# A fitted model's guesses for possibly hypothetical materials

Task: estimate the ML-r2SCAN+U and HSE06 result for Ba7MnAl3Cr3O18 (R3c).
Answer: electronic permittivity 3.73

Task: estimate the ML-DFT-r2SCAN result for the (100) facet of orthorhombic CuScSnS3 (Cmc21, #36).
Answer: ionization potential 5.05 eV

Q: What does ML-DFT-r2SCAN give for rhombohedral CsLuSc4Zr2N8 (R-3m, #166)?
A: The mean electron mass is 0.37 electron masses.

Q: What does ML-DFT-r2SCAN give for La2NbIr3Ge4 (P-4m2)?
A: The bulk modulus is 146 GPa.